Estimates, from a fitted model

compound | ML-estimated ΔH_f [eV per atom]
Cs0.2Rb0.8I | -1.7
Ho2In2Ga2Se3S6 | -1.3
Er2MgS4 | -2.1
Al4Pb3SeN2O8 | -2.0
Sm2BaIrO6 | -2.8
ZnBrCl | -1.3
Ag2HgSiSe4 | -0.32
LiCdO2 | -1.5
ZrGeCo | -0.76
strontium hexafluorogermanate | -3.3
LaGaTe3O9 | -1.9
Gd5H3 | -0.50
Hf0.828Sn0.092Se | -1.3
Bi2MgTe4 | -0.40
Ba2Sn5N8 (Cc) | -0.32
InAl2Cu (Cmcm) | -0.09
Ho1.57Ga6.43O12 | -2.6
Rb2Ge0.01Se0.99O4 | -1.6
YbGe4 | -0.35
Y5Pd3 (P4/ncc) | -0.74
Sn(SeO4)2 | -1.0
Al13Zn | -0.04
Ba4Si13N20 | -1.4
Lu0.1Tb0.9VO4 (I41/amd) | -3.2
As3Pd (Im-3) | -0.23
Pr4MgPt | -0.54
Na8Co2Re3F24 | -2.6
Ga3Sn5F19 | -2.6
CaTi3PbO9 | -2.9
CdMn2 | 0.04
Co4Ga13 | -0.29
L21 Co2SiZr | -0.67